Rough figures, taken from calculations and perturbed at random

According to approximate HSE06, a vacancy of N next to interstitial H in β-Si3N4 (remark: the host may rearrange around v_N–H_i(0)) has a 0/-2 ionization level above the VBM of 4.55 eV. According to approximate HSE06, the Mg_B substitutional defect and the Si_B substitutional defect on neighbouring sites in bulk hexagonal BN has a transition level above valence band (+1/0) of 1.16 eV. At the approximate HSE06 level, a fluorine atom occupying a carbon site next to a Ti_Si substitution in 4H-SiC shows a (+1/0) level measured from the valence band maximum of 2.02 eV. At the approximate HSE06 level, Mg on Ti's site next to a vacancy of O in anatase TiO2 in I41/amd (remark: Mg_Ti–v_O(+2) is lower with its parts further apart; the host may rearrange around Mg_Ti–v_O(+2)) shows a transition level above valence band (+2/0) of 0.78 eV. According to approximate HSE06, interstitial H as a nearest neighbour of Mg on the Ti sublattice in tetragonal SrTiO3 (remark: sensitive to the host's soft mode; the perfect host can distort, which the reference lacks; the host may rearrange around Mg_Ti–H_i(+1)) has a +1/-1 level, VBM-referenced of 1.23 eV. At the approximate HSE06 level, a single C atom replacing O directly beside an extra H atom between lattice sites in m-HfO2 shows a +1/-1 level, VBM-referenced of 2.88 eV. According to approximate HSE06, Ti replacing a Zr atom next to the O vacancy in monoclinic ZrO2 has a ε(+1/0) above the valence band maximum of 3.57 eV. At the approximate HSE06 level, a nearest-neighbor pair of Se on the Si site and Au on the Si site in silicon shows a thermodynamic 0/-1 level above the valence band of 0.68 eV. According to approximate HSE06, Ti on Al's site next to Zn on Al's site in wurtzite AlN (remark: at or just beyond a band edge in HSE06) has a (-1/-2) level measured from the valence band maximum of 5.85 eV. According to approximate HSE06, Al on the Si site in alpha-quartz SiO2 in P3221 has a thermodynamic 0/-1 level above the valence band of 1.06 eV. According to approximate HSE06, a nearest-neighbor pair of substitutional Zn on the Ga sublattice and a Ca atom occupying a Ga site in wurtzite GaN (remark: the host may rearrange around Ca_Ga–Zn_Ga(+1)) has a ε(+1/-1) above the valence band maximum of 0.25 eV. At the approximate HSE06 level, Ta substituting for Hf next to an Y_Zr substitution in HfZrO4 in Pc (an ordered alloy) (remark: some electrons of Ta_Hf–Y_Zr(-4) may be the host's own; some electrons of Ta_Hf–Y_Zr(-5) may be the host's own; Ta_Hf–Y_Zr(-5) may not be converged) shows a ε(-4/-5) referenced to the valence band edge of 4.93 eV. According to approximate HSE06, carbon replacing an oxygen atom next to hafnium at an aluminum site in alpha-Al2O3 has a thermodynamic charge transition level (0/-1) from the valence band of 4.68 eV. At the approximate HSE06 level, an interstitial H atom with the Ca_La substitutional defect as its nearest neighbour in rhombohedral LaAlO3 shows a ε(+1/0) above the valence band maximum of 0.43 eV. According to approximate HSE06, Be on C's site next to Mg on C's site in C in Fd-3m has a transition level above valence band (+1/0) of 0.8 eV. According to approximate HSE06, a nearest-neighbor pair of a F_i interstitial and Mg on the Zn site in InGaZnO4 in P2/m (an ordered alloy) (remark: Mg_Zn–F_i(+1) can rearrange into a lower defect; Mg_Zn–F_i can rearrange into a lower defect; the host may rearrange around Mg_Zn–F_i(+1)) has a +1/0 charge-state transition energy above the VBM of 0.51 eV. At the approximate HSE06 level, a single O vacancy as a nearest neighbour of Li at a site normally held by Be in alpha-BeO shows a ε(+1/0) referenced to the valence band edge of 5.07 eV. According to approximate HSE06, the 1NN complex of the O vacancy with Zr occupying one La site in hexagonal La2O3 has a ε(+3/+2) above the valence band maximum of 4.18 eV. At the approximate HSE06 level, nitrogen substituting for oxygen next to nitrogen in place of one oxygen atom in cuprite Cu2O shows a transition level above valence band (0/-1) of 0.77 eV. At the approximate HSE06 level, a nearest-neighbor pair of lithium at a gallium site and a Ca_Ga substitution in β-Ga2O3 (remark: the host may rearrange around Ca_Ga–Li_Ga(+1)) shows a ε(+1/0) − E_V of 1.07 eV. At the approximate HSE06 level, the N_Se-V_Se complex in zinc-blende ZnSe in F-43m shows an energy of the +1/-1 transition above the valence band top of 1.05 eV. At the approximate HSE06 level, a missing S atom beside Cl on the S site in bulk 2H-MoS2 (remark: Cl_S–v_S(+1) has its parts in two layers) shows a ε(+1/0) − E_V of 0.12 eV. According to approximate HSE06, a vacancy of Te next to a vacancy of Te in zinc-blende CdTe in F-43m has a ε(+4/+2) referenced to the valence band edge of -0.16 eV. At the approximate HSE06 level, Zr at a site normally held by In adjacent to the C_O substitutional defect in bixbyite In2O3 in Ia-3 (remark: C_O–Zr_In(+2) has rearranged away from the named sites) shows a transition level above valence band (+2/0) of 2.81 eV. According to approximate HSE06, the Sb_Si-H_i pair in SiGe, ordered as zinc blende (the real alloy is random) (remark: Sb_Si–H_i(0) can rearrange into a lower defect; Sb_Si–H_i can rearrange into a lower defect) has a ε(+2/0) − E_V of 0.22 eV. At the approximate HSE06 level, Al on Si's site next to N on O's site in Si2N2O in Cmc21 shows a transition level above valence band (-1/-2) of 3.13 eV. At the approximate HSE06 level, N on O's site in hafnon, HfSiO4 shows a ε(0/-1) − E_V of 2.65 eV. At the approximate HSE06 level, a complex of Be in place of one In atom and Mg on the In site in cubic InP in F-43m shows a thermodynamic charge transition level (0/-2) from the valence band of 0.48 eV. According to approximate HSE06, substitutional Ti on the W sublattice in 2H-WSe2 in P63/mmc has a transition level above valence band (-1/-2) of 0.74 eV.